Predictions of a model fitted to DFT.

When MoRhPd2 in P4mm is calculated with ML-r²SCAN, the elastic stiffness constant C66 is 55 GPa.

We ran ML-r²SCAN on Ti2ZnAg intermetallic in No. 123 and found that its elastic stiffness constant C66 is 59 GPa.

We ran ML-r²SCAN+rVV10 on ThBaP2S8 in No. 135 and found that its elastic stiffness constant C66 is 15 GPa.

When silver indium aluminum oxide (Ag2InAlO4) in No. 4 is calculated with ML-r²SCAN, the elastic stiffness constant C66 is 35 GPa.